Machine-learning estimates, not calculations

- 2H-MoS2 (P63/mmc), Mg on Mo's site next to a vacancy of S: ML-HSE06 binding energy (positive if they attract) (Mg_Mo(-1) + v_S(0) → Mg_Mo–v_S(-1)) 1.24 eV
- α-quartz SiO2, yttrium at a silicon site paired with a copper interstitial: ML-HSE06 (remark: shallow levels aren't counted) +2/+1 ionization level above the VBM 0.36 eV
- AlAs (F-43m), Br hopping via vacancies, zinc-blende, on As's site, paired with a vacancy of As, charge +1: estimated r2SCAN hopping barrier for long-range diffusion 2.6 eV
- diamond cubic Si, vacancy of Si next to interstitial Be: ML-estimated HSE06 (remark: shallow levels aren't counted) E(+1/0) − E_VBM 0.35 eV
- m-HfO2, complex of a Re atom occupying a Hf site and a S_O substitution: ML-estimated HSE06 fixed-charge binding energy (q = +3) 0.61 eV
- 4H-SiC, interstitial N with substitutional Be on the Si site as its nearest neighbour: ML-estimated HSE06 defect-pair binding energy for Be_Si(0) + N_i(+2) → Be_Si–N_i(+2) 3.29 eV
- cubic BN, one Ca atom in place of a host B atom next to an extra Na atom between lattice sites: surrogate HSE06 binding energy (positive if they attract) (between neutral defects) 6.01 eV
- α-Al2O3, As at a site normally held by Al directly beside Br substituting for O: estimated HSE06 (remark: shallow levels aren't counted) location of ε(-2/-3) above the valence band edge 7.51 eV